Values estimated by a neural network (not simulated directly):

ML-r²SCAN gives the AuSiNS(001) surface in Pbca, no. 61 an ionization potential of 5.69 eV.

ML-r2SCAN+D4 gives the (001) surface of YCuBr4 in C2/m an ionization potential of 5.98 eV.

ML-r²SCAN gives the Li<sub>2</sub>ZnSiSe<sub>4</sub>(100) surface in I-4, no. 82 an ionization potential of 6.06 eV.

ML-r2SCAN+rVV10 predicts that the arsenic dioxide(110) surface in C2/c, no. 15 has an ionization potential of 7.09 eV.

ML-r²SCAN predicts that the Rb<sub>4</sub>Mg<sub>3</sub>O<sub>5</sub>(001) surface in C2/c, no. 15 has an ionization potential of 2.31 eV.

ML-r2SCAN+U predicts that the ordered Mg<sub>0.5</sub>Zn<sub>0.5</sub>O(0001) surface in R-3m, no. 166 has an ionization potential of 5.47 eV.

ML-r²SCAN predicts that the NaSbSeO<sub>6</sub>(011) surface in Imma, no. 74 has an ionization potential of 5.96 eV.

ML-r²SCAN predicts that the Ca<sub>3</sub>BN<sub>3</sub>(100) surface in P2<sub>1</sub>/c, no. 14 has an ionization potential of 2.26 eV.

ML-r2SCAN+rVV10 predicts that the InSb<sub>3</sub>O<sub>6</sub>(210) surface in P2<sub>1</sub>/m, no. 11 has an ionization potential of 5.74 eV.

ML-r²SCAN gives the La<sub>2</sub>MoSnO<sub>6</sub>(100) surface in P2<sub>1</sub>/c, no. 14 an ionization potential of 3.75 eV.

ML-r²SCAN gives the (010) surface of NaAuZrS3 in Cmcm an ionization potential of 3.40 eV.

ML-r²SCAN predicts that the C<sub>2</sub>H<sub>6</sub>N<sub>6</sub>(10-1) surface in P2<sub>1</sub>/c, no. 14 has an ionization potential of 6.06 eV.

ML-r2SCAN+U gives the AgLi<sub>3</sub>MoO<sub>5</sub>(010) surface in P-1, no. 2 an ionization potential of 5.26 eV.

ML-r²SCAN predicts that the HfGe<sub>2</sub>N<sub>4</sub>(0001) surface in R-3m, no. 166 has an ionization potential of 6.69 eV.

ML-r2SCAN+U predicts that the Ni<sub>15</sub>BiSi<sub>8</sub>O<sub>32</sub>(001) surface in P-1, no. 2 has an ionization potential of 5.15 eV.

ML-r2SCAN+rVV10 gives the Mg<sub>3</sub>Ti<sub>2</sub>S<sub>7</sub>(010) surface in Pnma, no. 62 an ionization potential of 6.16 eV.

ML-r2SCAN+U predicts that the FeTe<sub>6</sub>O<sub>13</sub>(110) surface in P-1, no. 2 has an ionization potential of 4.85 eV.

ML-r2SCAN+rVV10 gives the Ag<sub>3</sub>Sc<sub>3</sub>ZrS<sub>8</sub>(01-12) surface in R-3m, no. 166 an ionization potential of 5.95 eV.

ML-r2SCAN+rVV10 gives the (101) facet of ZnB2Se4 in I-42m, tetragonal an ionization potential of 5.67 eV.

ML-r2SCAN+rVV10 gives the NiSiSe<sub>3</sub>(001) surface in C2/m, no. 12 an ionization potential of 5.73 eV.

ML-r²SCAN predicts that the YAl<sub>3</sub>S<sub>6</sub>(0001) surface in P-31c, no. 163 has an ionization potential of 6.90 eV.

ML-r²SCAN predicts that the CaAlFeO<sub>4</sub>(0001) surface in R-3m, no. 166 has an ionization potential of 3.09 eV.

ML-r2SCAN+rVV10 gives the KCd<sub>2</sub>InTe<sub>4</sub>(102) surface in I-42m, no. 121 an ionization potential of 5.17 eV.

ML-r²SCAN predicts that the (100) surface of AlTeAt in Pnma has an ionization potential of 5.72 eV.